{"compound": "Mg2CuSnPdAu5", "space_group": "Pm", "method": "ML-r2SCAN", "predicted band gap Eg [eV]": 0.00}
{"compound": "BiGaSe2", "space_group": "No. 62", "method": "ML-PBEsol", "predicted band gap Eg [eV]": 0.52}
{"compound": "Ga3ZrO", "space_group": "Pm-3m", "method": "ML-r2SCAN+rVV10", "predicted band gap Eg [eV]": 0.00}
{"compound": "SnV4O12", "space_group": "C2/c", "method": "ML-TASK", "predicted band gap Eg [eV]": 3.13}
{"compound": "VIr2Pt", "space_group": "No. 38", "method": "ML-r2SCAN", "predicted band gap Eg [eV]": 0.00}
{"compound": "BaRh5As2", "space_group": "No. 71", "method": "ML-r2SCAN", "predicted band gap Eg [eV]": 0.00}
{"compound": "TiNb5B6", "space_group": "C2/m", "method": "ML-r2SCAN", "predicted band gap Eg [eV]": 0.00}
{"compound": "Co3Re2In", "space_group": "No. 123", "method": "ML-r2SCAN", "predicted band gap Eg [eV]": 0.00}
{"compound": "S4Pd", "space_group": "No. 139", "method": "ML-r2SCAN", "predicted band gap Eg [eV]": 0.00}
{"compound": "CaBr2", "space_group": "No. 60", "method": "ML-r2SCAN+U", "predicted band gap Eg [eV]": 5.26}
{"compound": "La9Ti2Al4Ir24Pd3", "space_group": "No. 160", "method": "ML-r2SCAN", "predicted band gap Eg [eV]": 0.00}
{"compound": "CuTi2O5", "space_group": "P31m", "method": "ML-r2SCAN", "predicted band gap Eg [eV]": 0.56}
{"compound": "CuCo4GaS8", "space_group": "No. 216", "method": "ML-r2SCAN", "predicted band gap Eg [eV]": 0.79}
{"compound": "La2Ga2Se", "space_group": "R-3m", "method": "ML-r2SCAN", "predicted band gap Eg [eV]": 0.00}
{"compound": "Fe4GaAs", "space_group": "No. 189", "method": "ML-r2SCAN", "predicted band gap Eg [eV]": 0.00}
{"compound": "CsTlBr4", "space_group": "No. 14", "method": "ML-r2SCAN+rVV10", "predicted band gap Eg [eV]": 2.16}